Surrogate-model predictions for real and hypothetical materials (not simulated directly).

At the ML model of the study of a defect (r²SCAN, against HSE06's band edges) level, interstitial H in ScHf2O4(AsO4) (I-42m) (remark: further charges may be stable) shows a defect formation energy at mid-gap under the most favorable growth conditions of 1.2 eV. At the ML-r²SCAN with HSE06 band edges level, a Zn dopant on a Mg site in Mg2O4Pd (P4122) (under the most favorable growth conditions for the defect) (remark: further charges may be stable) shows a ΔH_f (E_F = E_VBM + E_g/2) of 0.1 eV. According to ML-r²SCAN+rVV10 with HSE06 band edges, a Se antisite on the Cs site in BiCs3Se4 (P212121) (under the most favorable growth conditions for the defect) (remark: further charges may be stable) has a ΔH_f (E_F = E_VBM + E_g/2) of 1.1 eV. At the ML-r²SCAN+rVV10 with HSE06 band edges level, a Cl vacancy in Cl4In2Pb (Pbam) (under the most favorable growth conditions for the defect) (remark: further charges may be stable) shows a ΔH_f (E_F = E_VBM + E_g/2) of 0.8 eV. At the ML model of the study of a defect (r²SCAN+rVV10, against HSE06's band edges, with one trapped carrier's self-interaction removed) level, a Ge dopant on a W site in F30O6W7 (R-3) (remark: further charges may be stable) shows a defect formation energy at mid-gap under the most favorable growth conditions of 3.2 eV. According to ML-r²SCAN+rVV10 with HSE06 band edges, a Tm dopant on a Bi site in bismuth triselenide (R-3m) (under the most favorable growth conditions for the defect) (remark: further charges may be stable) has a ΔH_f (E_F = E_VBM + E_g/2) of 0.2 eV. At the ML-r²SCAN with HSE06 band edges level, an O vacancy in LiO4Pb2 (P1) (under the most favorable growth conditions for the defect) (remark: further charges may be stable) shows a ΔH_f (E_F = E_VBM + E_g/2) of 0.5 eV. At the ML-r²SCAN+rVV10 with HSE06 band edges level, a N dopant on a S site in zinc phosphorus trisulfide (C2/m) (under the most favorable growth conditions for the defect) (remark: further charges may be stable) shows a ΔH_f (E_F = E_VBM + E_g/2) of 1.5 eV. According to an ML model of the study of a defect (r²SCAN+rVV10, against HSE06's band edges), a Nb dopant on a W site in tungsten disulphide (P63/mmc) (remark: further charges may be stable) has a defect formation energy at mid-gap under the most favorable growth conditions of -0.5 eV. At the ML-r²SCAN with HSE06 band edges level, interstitial Bi in Bi3LuO6 (R3) (under the most favorable growth conditions for the defect) (remark: further charges may be stable) shows a ΔH_f (E_F = E_VBM + E_g/2) of 2.9 eV. According to an ML model of the study of a defect (r²SCAN, against HSE06's band edges), an Ac interstitial in Ga6In7O24Y3 (I4132) (remark: further charges may be stable) has a defect formation energy at mid-gap under the most favorable growth conditions of 2.0 eV. At the ML model of the study of a defect (r²SCAN+rVV10, against HSE06's band edges) level, a P dopant on a Se site in calcium selenide (P63mc) (remark: further charges may be stable) shows a defect formation energy at mid-gap under the most favorable growth conditions of 1.2 eV. At the ML-r²SCAN with HSE06 band edges level, Ga vacancy in Ti2Ni2GaBi (I-42d) (in the growth that favours it most) (remark: further charges may be stable) shows a ΔH_f (E_F = E_VBM + E_g/2) of 3.5 eV. According to ML-r²SCAN with HSE06 band edges, Sn on As's site in Ga2AsP (R3m) (in the growth that favours it most) (remark: further charges may be stable) has a ΔH_f (E_F = E_VBM + E_g/2) of 0.7 eV. At the ML-r²SCAN+rVV10 with HSE06 band edges level, N on Te's site in MgCd7Te8 (F-43m) (in the growth that favours it most) (remark: further charges may be stable) shows a ΔH_f (E_F = E_VBM + E_g/2) of 2.5 eV. According to ML-r²SCAN with HSE06 band edges, a S antisite on the Si site in OsS2Si2 (P21/c) (under the most favorable growth conditions for the defect) (remark: further charges may be stable) has a ΔH_f (E_F = E_VBM + E_g/2) of 2.7 eV. According to ML-r²SCAN+rVV10 with HSE06 band edges, I on Te's site in Ag2ZnSiTe4 (I-4) (in the growth that favours it most) (remark: further charges may be stable) has a ΔH_f (E_F = E_VBM + E_g/2) of 1.4 eV. At the ML-r²SCAN+rVV10 with HSE06 band edges level, Tm on Sn's site in SrSn3S4 (Pm) (in the growth that favours it most) (remark: further charges may be stable) shows a ΔH_f (E_F = E_VBM + E_g/2) of 1.1 eV. At the ML-r²SCAN with HSE06 band edges level, In vacancy in Bi3InSe6 (R3m) (in the growth that favours it most) (remark: further charges may be stable) shows a ΔH_f (E_F = E_VBM + E_g/2) of 1.0 eV. According to ML-r²SCAN with HSE06 band edges, a Mn dopant on a Sc site in scandium(III) selenide (Fddd) (under the most favorable growth conditions for the defect) (remark: further charges may be stable) has a ΔH_f (E_F = E_VBM + E_g/2) of 0.2 eV. According to an ML model of the study of a defect (r²SCAN, against HSE06's band edges), a Sr dopant on a Ga site in AlGa3N4 (Cm) (remark: further charges may be stable) has a defect formation energy at mid-gap under the most favorable growth conditions of 3.6 eV. According to ML-r²SCAN+rVV10 with HSE06 band edges, F on Se's site in Mg3CdBi8Se16 (P4/mbm) (in the growth that favours it most) (remark: further charges may be stable) has a ΔH_f (E_F = E_VBM + E_g/2) of 0.8 eV. According to ML-r²SCAN with HSE06 band edges, interstitial Te in O6TeTm2 (P321) (under the most favorable growth conditions for the defect) (remark: further charges may be stable) has a ΔH_f (E_F = E_VBM + E_g/2) of 4.7 eV. According to ML-r²SCAN with HSE06 band edges, F on As's site in Ag6SbAsS6 (P-4) (in the growth that favours it most) (remark: further charges may be stable) has a ΔH_f (E_F = E_VBM + E_g/2) of 1.3 eV. At the ML-r²SCAN with HSE06 band edges level, an O dopant on a N site in CdN2 (P43212) (under the most favorable growth conditions for the defect) (remark: further charges may be stable) shows a ΔH_f (E_F = E_VBM + E_g/2) of 1.7 eV. At the ML-r²SCAN+rVV10 with HSE06 band edges level, Co on Mg's site in MgCdTe2 (Pmc21) (in the growth that favours it most) (remark: further charges may be stable) shows a ΔH_f (E_F = E_VBM + E_g/2) of 0.5 eV. At the ML model of the study of a defect (r²SCAN, against HSE06's band edges) level, interstitial Cl in Ag3Ge5Sb6 (I-43m) (remark: further charges may be stable) shows a defect formation energy at mid-gap under the most favorable growth conditions of 1.6 eV. At the ML-r²SCAN with HSE06 band edges level, Pd on Ti's site in Li2Ti6O13 (C2/m) (in the growth that favours it most) (remark: further charges may be stable) shows a ΔH_f (E_F = E_VBM + E_g/2) of 0.9 eV. At the ML-r²SCAN with HSE06 band edges level, K vacancy in CsK3S2 (P-4m2) (in the growth that favours it most) (remark: further charges may be stable) shows a ΔH_f (E_F = E_VBM + E_g/2) of 0.4 eV. According to ML-r²SCAN with HSE06 band edges, a Mg dopant on a Tb site in CuS7SnTb3 (P63) (under the most favorable growth conditions for the defect) (remark: further charges may be stable) has a ΔH_f (E_F = E_VBM + E_g/2) of 1.0 eV. At the ML-r²SCAN with HSE06 band edges level, a Cu antisite on the Ge site in copper cadmium germanium sulfide (Pmn21) (under the most favorable growth conditions for the defect) (remark: further charges may be stable) shows a ΔH_f (E_F = E_VBM + E_g/2) of 1.5 eV. At the ML-r²SCAN+rVV10 with HSE06 band edges level, a Ni dopant on a Mg site in BiMgSbSr2 (Cmc21) (under the most favorable growth conditions for the defect) (remark: further charges may be stable) shows a ΔH_f (E_F = E_VBM + E_g/2) of 1.6 eV.